Estimates, from a fitted model

Table 1. Selected properties of BaTi4Cu3O12. ML-estimated microhardness: 11.1 GPa
Fe₃Te has an ML-estimated indentation hardness of 2.0 gigapascals.
At room temperature, La₅Sn₃ has an ML-estimated hardness of 3.7 GPa.
In Rb₂Tb₂Eu₂NiS₈ the ML-estimated hardness is 2.4 GPa at room temperature.